## hexagonal GaNbAs₂ (No. 194)
ML-DFT (PBEsol) results
shear modulus: 65 GPa

## MgNiP2O7 (Cm)
ML-r²SCAN+U results
shear modulus: 60 GPa

## orthorhombic Mn₂O₃F (No. 74)
ML-r²SCAN+U+rVV10 results
shear modulus: 74 GPa

## Ba3SrSi2S8 (P-3m1)
ML-r2SCAN meta-GGA results
shear modulus: 18.4 GPa